Estimates for ideal, clean interfaces

According to ML-estimated r²SCAN+rVV10, Im-3m Ir3Ge7(110) grown on Fd-3m Ti2C(110) has an ideal work of separation (W_sep) of 4.61 J m-2.
According to ML-estimated r²SCAN+rVV10, Pna2_1 ZnCl2(100) grown on P-3m1 CaMg2As2(0001) has an ideal work of separation (W_sep) of 0.84 J m-2.
According to ML-estimated r²SCAN+rVV10, I-43d Y2C3(110) grown on P4/mmm FePt(101) has an ideal work of separation (W_sep) of 2.39 J m-2.
At the ML-estimated r²SCAN+rVV10 level, Fd-3m YNi2(111) grown on Fm-3m PbS(100) (remark: this method failed a lab check: work of separation) shows an ideal work of separation (W_sep) of 2.31 J m-2.
At the ML-estimated r²SCAN+rVV10 level, I4/mcm CoSn2(110) grown on I4/mmm WSi2(110) shows an ideal work of separation (W_sep) of 2.26 J m-2.
At the ML-estimated r²SCAN+rVV10 level, I4/m Nb5Se4(110) grown on Fm-3m Al(111) shows an ideal work of separation (W_sep) of 1.13 J m-2.
At the ML-estimated r²SCAN+rVV10 level, F-43m LiZnP(110) grown on Pmmn CrSBr(001) shows an ideal work of separation (W_sep) of 0.24 J m-2.
At the ML-estimated r²SCAN+rVV10 level, Fm-3m TaN(100) on Cmcm YSi(010) shows an ideal work of separation (W_sep) of 1.73 J m-2.
At the ML-estimated r²SCAN+rVV10 level, P-6m2 WC(11-20) on Immm LiC(101) (remark: this method failed a lab check: work of separation) shows an ideal work of separation (W_sep) of 1.76 J m-2.
At the ML-estimated r²SCAN+rVV10 level, P6_3/mmc Hf(10-10) grown on Fm-3m CaO(100) (remark: this method failed a lab check: work of separation) shows an ideal work of separation (W_sep) of 1.44 J m-2.
According to ML-estimated r²SCAN+rVV10, Pm-3m SrMg(110) grown on Cmcm YGe3(010) has an ideal work of separation (W_sep) of 2.23 J m-2.
At the ML-estimated r²SCAN+rVV10 level, I4/m Hf5Te4(110) grown on I4_1/amd Sn(100) shows an ideal work of separation (W_sep) of 1.07 J m-2.
According to ML-estimated r²SCAN+rVV10, P6_3/mcm Zr5Si3(10-10) grown on P-4m2 Ga2AsP(100) [zincblende (110)] (remark: this method failed a lab check: work of separation) has an ideal work of separation (W_sep) of 2.6 J m-2.
According to ML-estimated r²SCAN+rVV10, Pm-3m VTc(100) grown on Pmmn Cu3Sn(021) has an ideal work of separation (W_sep) of 3.55 J m-2.
According to ML-estimated r²SCAN+rVV10, P6_3/mmc MoS2(0001) grown on C2/c SrGa4O7(001) has an ideal work of separation (W_sep) of 0.3 J m-2.
According to ML-estimated r²SCAN+rVV10, Pm-3n Nb3Pt(110) grown on Pnnm PtGe2(110) has an ideal work of separation (W_sep) of 3.6 J m-2.